Estimated by a model fitted to DFT

cubic HoTl (100)/orthorhombic NiGe (001) / surrogate r2SCAN+rVV10 / W_sep: 3.2 J/m²
rhombohedral Bi2Te2S (0001)/cubic CdF2 (111) / surrogate r2SCAN+rVV10 / W_sep: 0.3 J/m²
hexagonal MnAs (10-10)/rhombohedral PdCoO2 (01-12) / surrogate r2SCAN+rVV10 / W_sep: 1.4 J/m²
tetragonal Ta3B2 (110)/CsCl-type YbPd (111) / surrogate r2SCAN+rVV10 / W_sep: 3.3 J/m²
TiSi2 (010) [Cmcm]/cubic RbI (100) / surrogate r2SCAN+rVV10 (remark: this method failed a lab check: work of separation) / W_sep: 0.5 J/m²
trigonal Sc2C (01-11)/orthorhombic FeAl6 (001) / surrogate r2SCAN+rVV10 / W_sep: 2.5 J/m²
cubic ScSe (100)/hexagonal MoS2 (0001) / surrogate r2SCAN+rVV10 (remark: this method failed a lab check: work of separation) / W_sep: 0.6 J/m²
P63/mmc Co(0001) on Pm-3m LaSn3(110) / surrogate r2SCAN+rVV10 / W_sep: 2.3 J/m²
hexagonal MgTe (10-10)/cubic PbSe (100) / surrogate r2SCAN+rVV10 / W_sep: 0.4 J/m²
NaCl-type NdS (100)/cubic AlP (110) / surrogate r2SCAN+rVV10 (remark: this method failed a lab check: work of separation) / W_sep: 0.9 J/m²
Tl(0001) on LiNbO3(11−20) (lithium niobate structure) / surrogate r2SCAN+rVV10 (remark: this method failed a lab check: a work of adhesion's change between two substrates) / W_sep: 0.4 J/m²
tetragonal TaO2 (110)/Cu3Au-type HfIr3 (111) / surrogate r2SCAN+rVV10 / W_sep: 2.4 J/m²
cubic Cu3Au (100)/C49 ZrSi2 (001) / surrogate r2SCAN+rVV10 / W_sep: 3.1 J/m²
4H SiC (0001)B/orthorhombic Na2PtO2 (011) / surrogate r2SCAN+rVV10 / W_sep: 1.8 J/m²
NaCl-type InTe (111)/monoclinic TaTe2 (20-1) / surrogate r2SCAN+rVV10 / W_sep: 0.5 J/m²
F-43m InP(110) on Cmcm MgTi2O5(001) / surrogate r2SCAN+rVV10 / W_sep: 0.6 J/m²
cubic ScAl3 (110)/tetragonal NbP (101) / surrogate r2SCAN+rVV10 / W_sep: 2.6 J/m²
cubic LaPd3 (100)/B1 KF (100) / surrogate r2SCAN+rVV10 (remark: this method failed a lab check: work of separation) / W_sep: 0.5 J/m²
P63/mmc Zr(10-11) on I4/mcm Ta2Ni(110) / surrogate r2SCAN+rVV10 / W_sep: 4.4 J/m²
hexagonal WC (11-20)/cubic MgAl2O4 (111) / surrogate r2SCAN+rVV10 (remark: this method failed a lab check: work of separation) / W_sep: 3 J/m²
body-centered cubic Mo (110)/orthorhombic CuSe2 (101) / surrogate r2SCAN+rVV10 / W_sep: 3.8 J/m²
tetragonal Fe2B (101)/hexagonal ScTe (10-10) / surrogate r2SCAN+rVV10 / W_sep: 1.4 J/m²
R-3m NaInSe2(01-12) on P63mc CdS(0001)A / surrogate r2SCAN+rVV10 / W_sep: 1.3 J/m²
Pm-3m VIr3(110) on P6/mmm TaB2(10-12) / surrogate r2SCAN+rVV10 / W_sep: 4.8 J/m²
trigonal Sb2Te (0001)/cubic Sc4C3 (110) / surrogate r2SCAN+rVV10 (remark: this method failed a lab check: work of separation) / W_sep: 2.3 J/m²
Pb (111) coating on Sr-terminated SrZrO3 (101) / surrogate r2SCAN+rVV10 (remark: this method failed a lab check: a work of adhesion's change between two substrates) / W_sep: 0.6 J/m²
cubic LaS (100)/tetragonal Ni3P (110) / surrogate r2SCAN+rVV10 / W_sep: 2 J/m²
cubic Pd3Sn (111)/cubic SrHg (111) / surrogate r2SCAN+rVV10 / W_sep: 2.1 J/m²
trigonal TiSe2 (0001)/trigonal SrMg2Bi2 (10-11) / surrogate r2SCAN+rVV10 (remark: this method failed a lab check: work of separation) / W_sep: 0.5 J/m²
tetragonal NiSi3P4 (100)/cubic RbCl (100) / surrogate r2SCAN+rVV10 / W_sep: 0.2 J/m²
cubic TiIr3 (110)/orthorhombic SrSn (111) / surrogate r2SCAN+rVV10 / W_sep: 3.1 J/m²
α-Co2Si (001)/monoclinic BaBiO3 (10-1) / surrogate r2SCAN+rVV10 (remark: this method failed a lab check: work of separation) / W_sep: 2.8 J/m²